These calculated values have been blurred a little, so none is exact

Formula, Symmetry, Case, Method, Remark, E(0/+1) - E_VBM [eV]
zinc-blende GaAs, F-43m, B on Ga's site next to Ga on As's site, approximate HSE06, B_Ga–Ga_As can rearrange into a lower defect, 0.43